Estimated by a model fitted to DFT

3C-CSi (F-43m, cubic), (Sc_Si + Sc_C) complex / surrogate DFT-HSE06 (remark: shallow levels aren't counted) / E(+/0) - E_VBM 1 eV
monoclinic HfO2 (P2_1/c, monoclinic), (V_Hf + As_O) complex / surrogate DFT-HSE06 / pair binding energy for As_O^••• + V_Hf^× → (As_O–V_Hf)^••• (isolated defects minus complex) 8.46 eV